Estimated by a model fitted to DFT

Crystal & Functional & Remark & Separation work [J m-2] \\
\hline
cubic Nb$_3$Al$_2$C(100)/cubic BP(110) & ML-estimated r2SCAN+rVV10 & this method failed a lab check: work of separation & 2.65 \\
orthorhombic YGe$_3$(021)/cubic YbHg(100) & ML-estimated r2SCAN+rVV10 & - & 2.32 \\
δ-Ni$_2$Si(101)/orthorhombic Nb$_5$B$_6$(010) & ML-estimated r2SCAN+rVV10 & - & 4.67 \\
bcc Li(100)/orthorhombic BaCO$_3$(101) & ML-estimated r2SCAN+rVV10 & this method failed a lab check: work of separation & 0.75 \\
film of Pt₆Si₅(001) (P2₁/m) on Rb₂PtCl₆(111) (Fm3̄m) & ML-estimated r2SCAN+rVV10 & this method failed a lab check: work of separation & 0.66 \\
orthorhombic YGe$_3$(010)/cubic SrMg(110) & ML-estimated r2SCAN+rVV10 & - & 2.13 \\
hexagonal YCu$_5$(10$\bar{1}$0)/cubic Mo$_3$Si(100) & ML-estimated r2SCAN+rVV10 & - & 3.51 \\
monoclinic ZrTe$_3$(001)/cubic V$_3$Sb(110) & ML-estimated r2SCAN+rVV10 & - & 2.95 \\